# Predictions of a model fitted to DFT

Compound & Method & Remark & Unrelaxed W_sep [J m-2] \\
\hline
largely disordered Be₃Ru electrode on a-Al₂O₃ & ML-r²SCAN & a learned potential made the glass & 3.19 \\
largely disordered Zn3Pt on amorphous HfO2 & ML-r²SCAN & a learned potential made the glass & 1.37 \\